Calculated results with some random noise added

| formula | space group | case | method | remark | result |
|---|---|---|---|---|---|
| alpha-alumina | - | Si_Al-Y_Al | approximate HSE06 | - | Eb (isolated defects minus complex) for Si_Al[-1] + Y_Al[0] ⇌ (Si_Al-Y_Al)[-1] 0.8 eV |
| diamond-cubic germanium | Fd-3m | vacancy-assisted diffusion of substitutional As on Ge sites, -2 charge state, unpaired electrons: 1 | approximate r2SCAN | At the lowest form or the saddle a carrier is only weakly bound, and spreads over much of the supercell; The program warned of excitonic_instability at the lowest form or on the highest hop, so an electronic state may not be the lowest | energy barrier for three-dimensional migration 0.75 eV |
| cubic Y2O3 | Ia-3 | Ca on Y's site next to N on O's site | approximate HSE06 | - | Eb (isolated defects minus complex) for Ca_Y[-1] + N_O[0] ⇌ (Ca_Y-N_O)[-1] 0.01 eV |
| hexagonal boron nitride | P63/mmc | Al interstitial migration, +1 charge state | approximate HSE06 | - | migration barrier within the (0 0 1) plane 0.12 eV |
| monoclinic InGaZnO4 (IGZO) | P2/m | N_O-H_i, ordered alloy structure | approximate HSE06 | - | Eb (isolated defects minus complex) for N_O[-1] + H_i[+1] ⇌ (N_O-H_i)[0] 1.51 eV |
| baddeleyite-type hafnium oxide | - | V_Hf-V_O | approximate HSE06 | v_Hf–v_O(-4) may not be converged; v_Hf(-4) may not be converged | Eb (isolated defects minus complex) for V_Hf[-4] + V_O[0] ⇌ (V_Hf-V_O)[-4] 0.43 eV |
| 4H-silicon carbide | - | B at the C position complexed with vanadium at the Si position | approximate HSE06 | - | transition level ε(0/-1) measured down from the CBM 1.04 eV |
| baddeleyite (zirconia) | - | La_Zr-Y_Zr | approximate HSE06 | - | Eb (isolated defects minus complex) for neutral pair from neutral constituents 0.92 eV |